Estimates for ideal, clean interfaces

{"compound": "Pt(111)/ThO₂(110) stack", "method": "estimated r2SCAN+rVV10", "remark": "this method failed a lab check: a work of adhesion's change between two substrates", "work of separation [J/m²]": 1.33}
{"compound": "TiRe(110) on a Sc₂Se₃(001) substrate", "method": "estimated r2SCAN+rVV10", "remark": "this method failed a lab check: work of separation", "work of separation [J/m²]": 2.03}
{"compound": "Mo₂N(100) on a BaMg₂P₂(0001) substrate", "method": "estimated r2SCAN+rVV10", "remark": "this method failed a lab check: work of separation", "work of separation [J/m²]": 1.58}
{"compound": "I4/mcm W5Si3(110) on C2/c LuNbO4(010)", "method": "estimated r2SCAN+rVV10", "remark": "this method failed a lab check: work of separation", "work of separation [J/m²]": 1.37}
{"compound": "Fm-3m Co(100) on F-43m YNiSb(100)", "method": "estimated r2SCAN+rVV10", "remark": "this method failed a lab check: work of separation", "work of separation [J/m²]": 2.21}
{"compound": "TiO(20-1) on a LaBi(100) substrate", "method": "estimated r2SCAN+rVV10", "work of separation [J/m²]": 1.09}
{"compound": "Nb(110)/LaGaO₃(100) stack", "method": "estimated r2SCAN+rVV10", "remark": "this method failed a lab check: a work of adhesion's change between two substrates", "work of separation [J/m²]": 2.63}
{"compound": "VRh₃(100) on a TaMoN(001) substrate", "method": "estimated r2SCAN+rVV10", "work of separation [J/m²]": 2.95}
{"compound": "Pb(001)/MoB(110) stack", "method": "estimated r2SCAN+rVV10", "remark": "this method has passed no lab check, and failed one on pairs that react", "work of separation [J/m²]": 1.63}
{"compound": "LaCd(110) on a Ti₃Al(0001) substrate", "method": "estimated r2SCAN+rVV10", "work of separation [J/m²]": 2.52}
{"compound": "Na(110)/Si-terminated V₃Si(111) stack", "method": "estimated r2SCAN+rVV10", "remark": "this method has passed no lab check, and failed one on pairs that react", "work of separation [J/m²]": 1.27}
{"compound": "HoTe(100) on a ThCl₄(001) substrate", "method": "estimated r2SCAN+rVV10", "remark": "this method failed a lab check: work of separation", "work of separation [J/m²]": 0.59}
{"compound": "Mg(10-10) on a MgB₇(001) substrate", "method": "estimated r2SCAN+rVV10", "remark": "this method failed a lab check: work of separation", "work of separation [J/m²]": 2.34}
{"compound": "Fm-3m CaTe(100) on P42/mnm SnO2(100)", "method": "estimated r2SCAN+rVV10", "work of separation [J/m²]": 0.64}
{"compound": "K₂PtS₂(011) on a BiOF(001) substrate", "method": "estimated r2SCAN+rVV10", "work of separation [J/m²]": 0.39}
{"compound": "La₂O₂S(01-11) on a BaS(100) substrate", "method": "estimated r2SCAN+rVV10", "work of separation [J/m²]": 0.48}
{"compound": "Ge(111) on a NaH(100) substrate", "method": "estimated r2SCAN+rVV10", "work of separation [J/m²]": 0.74}
{"compound": "TiAl₃(112) on a Pt(110) substrate", "method": "estimated r2SCAN+rVV10", "work of separation [J/m²]": 5.04}
{"compound": "AuBr(001) on an InGaO₃(11-20) substrate", "method": "estimated r2SCAN+rVV10", "work of separation [J/m²]": 0.3}
{"compound": "Pm-3m PdCu3(100) on Pm-3m HoRh(110)", "method": "estimated r2SCAN+rVV10", "work of separation [J/m²]": 3.18}
{"compound": "Ru₂Si(100) on an AlP(110) substrate", "method": "estimated r2SCAN+rVV10", "remark": "this method failed a lab check: work of separation", "work of separation [J/m²]": 3.27}
{"compound": "CoPt(101) on a β-W(111) substrate", "method": "estimated r2SCAN+rVV10", "work of separation [J/m²]": 4.97}
{"compound": "Ti₂N(110) on a Tc(0001) substrate", "method": "estimated r2SCAN+rVV10", "work of separation [J/m²]": 4.46}
{"compound": "YI₃(0001) on a cubic ZnS(111)B substrate", "method": "estimated r2SCAN+rVV10", "work of separation [J/m²]": 0.26}